Predictions of a model fitted to DFT for known or invented materials (not calculations)

compound, symmetry, system, functional, remark, result
orthorhombic Mn₂Sc, "Cmcm, #63", (010) surface plane, ML-r2SCAN, -, surface energy 1.65 J/m²
rhombohedral CrMn₃Te₆, "R3, #146", -, ML-r2SCAN, -, plasma frequency 2.12 eV
orthorhombic Ir₂Pr₂Li, "Immm, #71", "neutral praseodymium vacancy (VPr), Pr-rich", ML-r2SCAN, -, defect formation energy 3.21 eV
Pnma BeAl2O4(010) on Fm-3m NaI(100), -, -, ML-r²SCAN+rVV10 with HSE06 band edges, -, valence offset (film less substrate) -2.31 eV
BaBeO2, Cmcm, -, ML-r2SCAN, -, hole mass 1.85 m_e
orthorhombic CrNb₃₆Ge₂₃, "Pmm2, #25", -, ML-r2SCAN, -, bulk modulus 184 GPa
monoclinic Al₃Si₂, "P2₁/m, #11", (001) surface plane, ML-r2SCAN, -, work function 4.36 eV
MgAl2C2, P-3m1, "Sm on Mg's site, in the growth that favours it most", ML-r²SCAN with HSE06 band edges, further charges may be stable, formation energy with Fermi level in mid gap 1.02 eV